Surrogate-model predictions

| formula | theory | remark | work of separation [J/m²] |
|---|---|---|---|
| Cmce Ga(100) on a Pnma Fe3C(010) substrate | surrogate r²SCAN+rVV10 | - | 3.2 |
| Fm-3m Ca(110) on a F-43m GaP(110) substrate | surrogate r²SCAN+rVV10 | this method failed a lab check: work of separation | 2.2 |
| P4_2/mnm RuO2(110) on a Fm-3m KI(110) substrate | surrogate r²SCAN+rVV10 | this method failed a lab check: work of separation | 0.6 |
| Fd-3m TiW(110) [bcc (110)] on a Fd-3m YIr2(110) substrate | surrogate r²SCAN+rVV10 | - | 5 |
| Immm V3B4(001) on I4/mmm In(101) | surrogate r²SCAN+rVV10 | - | 3.3 |
| Fm-3m Au(111) on I4/mmm Rb2HgO2(001) | surrogate r²SCAN+rVV10 | this method failed a lab check: work of separation | 0.4 |
| Fm-3m PtSn2(110) on a Pnma CaZrO3(001) substrate | surrogate r²SCAN+rVV10 | this method failed a lab check: work of separation | 0.7 |
| Pm-3m CoGa(110) on F-43m InP(100) | surrogate r²SCAN+rVV10 | this method failed a lab check: work of separation | 2.1 |
| Pm-3m TiIr3(100) on a Pnnm CrB4(101) substrate | surrogate r²SCAN+rVV10 | - | 5.3 |
| I4/mcm TiSb2(101) on a P2_12_12_1 Ag2SiO3(001) substrate | surrogate r²SCAN+rVV10 | this method failed a lab check: work of separation | 2 |
| P-3m1 SrMg2Bi2(0001) on a R-3m Sb2Te3(0001) substrate | surrogate r²SCAN+rVV10 | - | 0.4 |
| I4/mcm Ni2B(110) on Fd-3m PrPt2(111) | surrogate r²SCAN+rVV10 | - | 3.6 |
| P4/mmm TiAl(001) on a Pm-3m CsCl(110) substrate | surrogate r²SCAN+rVV10 | this method failed a lab check: work of separation | 0.5 |
| Fm-3m Ir(100) on a P6/mmm TaB2(10-12) substrate | surrogate r²SCAN+rVV10 | - | 5.5 |
| Fddd TiGe2(111) on R32 Ni3Se2(11-20) | surrogate r²SCAN+rVV10 | - | 2.7 |
| Pnnm CaCl2(010) on C2/m MnPS3(001) | surrogate r²SCAN+rVV10 | - | 0.2 |